# Values estimated by a neural network for real and hypothetical materials (not calculations)

amorphous Hf46Zr40Mg14 oxide by ML-r2SCAN+rVV10 (remark: a learned potential made the glass) → formation energy -3.62 eV atom⁻¹
Ca3MnTe4 (space group P-4m2), Ca and Mn on each other's sites, charge: 0 by ML-r2SCAN+rVV10 → site-exchange energy for two neighboring atoms 0.27 eV